In0.5625Ga0.4375P/Al0.1875Ga0.8125As0.5P0.5 on In0.125Al0.875As(001); ML-HSE06+SOC (remark: this method failed a lab check); ΔEv (In₀.₅₆₂₅Ga₀.₄₃₇₅P relative to Al₀.₁₈₇₅Ga₀.₈₁₂₅As₀.₅P₀.₅): -0.25 eV
In0.5625Ga0.4375As0.125P0.875/Al0.875Ga0.125As on Ge0.96875Sn0.03125(110); ML-HSE06+SOC (remark: this method failed a lab check); ΔEv (In₀.₅₆₂₅Ga₀.₄₃₇₅As₀.₁₂₅P₀.₈₇₅ relative to Al₀.₈₇₅Ga₀.₁₂₅As): 0.14 eV
InAs0.1875P0.8125/CdS0.125Se0.875 on InP(001); ML-HSE06+SOC (remark: this method failed a lab check); ΔEv (InAs₀.₁₈₇₅P₀.₈₁₂₅ relative to CdS₀.₁₂₅Se₀.₈₇₅): 0.42 eV
InAs₀.₉₃₇₅Sb₀.₀₆₂₅/AlP₀.₅Sb₀.₅ heterostructure (substrate: InAs₀.₈₁₂₅Sb₀.₁₈₇₅(001)); ML-HSE06+SOC (remark: this method failed a lab check); ΔEv (InAs₀.₉₃₇₅Sb₀.₀₆₂₅ relative to AlP₀.₅Sb₀.₅): 0.01 eV
In₀.₅Ga₀.₅As/AlAs heterostructure (substrate: GaAs(001)); ML-HSE06+SOC (remark: this method failed a lab check); ΔEv (In₀.₅Ga₀.₅As relative to AlAs): 0.75 eV
MgS/Al₀.₁₈₇₅Ga₀.₈₁₂₅As heterostructure (substrate: Si₀.₁₂₅Ge₀.₈₇₅(110)); ML-HSE06+SOC (remark: this method failed a lab check); ΔEv (MgS relative to Al₀.₁₈₇₅Ga₀.₈₁₂₅As): -2.43 eV
GaP₀.₄₃₇₅Sb₀.₅₆₂₅/In₀.₇₅Al₀.₂₅As heterostructure (substrate: Al₀.₁₈₇₅Ga₀.₈₁₂₅Sb(001)); ML-HSE06+SOC (remark: this method failed a lab check); ΔEv (GaP₀.₄₃₇₅Sb₀.₅₆₂₅ relative to In₀.₇₅Al₀.₂₅As): 0.49 eV
GaP0.375Sb0.625/Zn0.25Mg0.75Se0.0625Te0.9375 on Zn0.125Cd0.875Se(001); ML-HSE06+SOC (remark: this method failed a lab check); ΔEv (GaP₀.₃₇₅Sb₀.₆₂₅ relative to Zn₀.₂₅Mg₀.₇₅Se₀.₀₆₂₅Te₀.₉₃₇₅): 1.01 eV
In₀.₆₂₅Ga₀.₃₇₅As/GaAs heterostructure (substrate: InP(001)); ML-HSE06+SOC (remark: this method failed a lab check); ΔEv (In₀.₆₂₅Ga₀.₃₇₅As relative to GaAs): -0.13 eV
GaAs₀.₈₇₅P₀.₁₂₅/In₀.₃₇₅Al₀.₃₁₂₅Ga₀.₃₁₂₅As heterostructure (substrate: GaAs(001)); ML-HSE06+SOC (remark: this method failed a lab check); ΔEv (GaAs₀.₈₇₅P₀.₁₂₅ relative to In₀.₃₇₅Al₀.₃₁₂₅Ga₀.₃₁₂₅As): -0.01 eV
Zn₀.₃₁₂₅Cd₀.₆₈₇₅Se/InP heterostructure (substrate: InP(001)); ML-HSE06+SOC (remark: this method failed a lab check); ΔEv (Zn₀.₃₁₂₅Cd₀.₆₈₇₅Se relative to InP): -0.31 eV
Hg₀.₅Mg₀.₅S/In₀.₁₈₇₅Al₀.₈₁₂₅As₀.₅P₀.₅ heterostructure (substrate: AlP(001)); ML-HSE06+SOC (remark: this method failed a lab check); ΔEv (Hg₀.₅Mg₀.₅S relative to In₀.₁₈₇₅Al₀.₈₁₂₅As₀.₅P₀.₅): -0.81 eV
Ge/GaAs₀.₅₆₂₅Sb₀.₄₃₇₅ heterostructure (substrate: InAs(001)); ML-HSE06+SOC (remark: this method failed a lab check); ΔEv (Ge relative to GaAs₀.₅₆₂₅Sb₀.₄₃₇₅): 0.34 eV
GaAs0.3125Sb0.6875/AlSb on ZnTe(110); ML-HSE06+SOC (remark: this method failed a lab check); ΔEv (GaAs₀.₃₁₂₅Sb₀.₆₈₇₅ relative to AlSb): 0.27 eV
GaAs0.125Sb0.875/In0.5625Al0.4375As on AlSb(001); ML-HSE06+SOC (remark: this method failed a lab check); ΔEv (GaAs₀.₁₂₅Sb₀.₈₇₅ relative to In₀.₅₆₂₅Al₀.₄₃₇₅As): 0.62 eV
Zn₀.₃₁₂₅Cd₀.₆₈₇₅S₀.₆₈₇₅Te₀.₃₁₂₅/In₀.₆₈₇₅Al₀.₃₁₂₅P heterostructure (substrate: InP(110)); ML-HSE06+SOC (remark: this method failed a lab check); ΔEv (Zn₀.₃₁₂₅Cd₀.₆₈₇₅S₀.₆₈₇₅Te₀.₃₁₂₅ relative to In₀.₆₈₇₅Al₀.₃₁₂₅P): -0.08 eV